ML-r2SCAN and r2SCAN+rVV10 predicts that La1 S3 Sb1 [#62] has a static dielectric constant κ of 36.3.
ML-DFT (r2SCAN) gives F4 K2 Mg1 [#139] a static dielectric constant κ of 6.08.